Neural-network predictions for known or invented materials (not calculations):

[ML-r²SCAN with HSE06 band edges] LaB6/AlN(000-1) contact (remark: this method failed a lab check): Schottky barrier Φ_n = 2.69 eV
[ML-r²SCAN with HSE06 band edges] MnSi/AlAs(001) contact (remark: this method failed a lab check): Schottky barrier Φ_n = 0.91 eV
[ML-r²SCAN with HSE06 band edges] Ru on AlGaN2(000-1) (remark: this method failed a lab check): Schottky barrier Φ_n = 2.15 eV
[ML-r²SCAN with HSE06 band edges] TaSn2/GaN(000-1) contact (remark: this method failed a lab check): Schottky barrier Φ_n = 1.65 eV
[ML-r²SCAN with HSE06 band edges] YSi/diamond(110) contact (remark: this method failed a lab check): Schottky barrier Φ_n = 4.22 eV
[ML-r²SCAN with HSE06 band edges] BePd/3C-SiC(110) contact (remark: this method failed a lab check): Schottky barrier Φ_n = 0.66 eV
[ML-r²SCAN with HSE06 band edges] RuB2 on In2AsP(001) (remark: this method failed a lab check): Schottky barrier Φ_n = -0.08 eV
[ML-r²SCAN with HSE06 band edges] ZrRu2 on Si(111) (remark: this method failed a lab check): Schottky barrier Φ_n = 0.42 eV
[ML-r²SCAN with HSE06 band edges] PtTe2/3C-SiC(100) contact (remark: this method failed a lab check): Schottky barrier Φ_n = 0.38 eV
[ML-r²SCAN with HSE06 band edges] ZrRu/AlGaN2(0001) contact (remark: this method failed a lab check): Schottky barrier Φ_n = 1.23 eV
[ML-r²SCAN with HSE06 band edges] BeCu/Si(110) contact (remark: this method failed a lab check): Schottky barrier Φ_n = 0.50 eV
[ML-r²SCAN with HSE06 band edges] Lu5Si3/H-terminated diamond(111) contact (remark: this method failed a lab check): Schottky barrier Φ_n = 4.31 eV
[ML-r²SCAN with HSE06 band edges] VIr/O-terminated diamond(111) contact (remark: this method failed a lab check): Schottky barrier Φ_n = 3.44 eV
[ML-r²SCAN with HSE06 band edges] Re/4H-SiC(000-1) contact (remark: this method failed a lab check): Schottky barrier Φ_n = 1.20 eV
[ML-r²SCAN with HSE06 band edges] RhTe on InGaAs2(001) (remark: this method failed a lab check): Schottky barrier Φ_n = 0.03 eV
[ML-r²SCAN with HSE06 band edges] LaSe on Si(001) (remark: this method failed a lab check): Schottky barrier Φ_n = 0.53 eV
[ML-r²SCAN with HSE06 band edges] NbB2 on β-Ga2O3(001) (remark: this method failed a lab check): Schottky barrier Φ_n = 0.35 eV
[ML-r²SCAN with HSE06 band edges] NbAu2/InAs(100) contact (remark: this method failed a lab check): Schottky barrier Φ_n = -0.38 eV
[ML-r²SCAN with HSE06 band edges] TiGa3/BAs(110) contact (remark: this method failed a lab check): Schottky barrier Φ_n = 1.42 eV
[ML-r²SCAN with HSE06 band edges] Cu2As/AlGaN2(000-1) contact (remark: this method failed a lab check): Schottky barrier Φ_n = 2.82 eV
[ML-r²SCAN with HSE06 band edges] Ca5Ag3/diamond(111) contact (remark: this method failed a lab check): Schottky barrier Φ_n = 4.05 eV
[ML-r²SCAN with HSE06 band edges] Ti2In5 on β-Ga2O3(100) (remark: this method failed a lab check): Schottky barrier Φ_n = 0.32 eV
[ML-r²SCAN with HSE06 band edges] LuB2/GaN(10-10) contact (remark: this method failed a lab check): Schottky barrier Φ_n = 0.79 eV
[ML-r²SCAN with HSE06 band edges] Au3Zn/AlN(000-1) contact (remark: this method failed a lab check): Schottky barrier Φ_n = 3.50 eV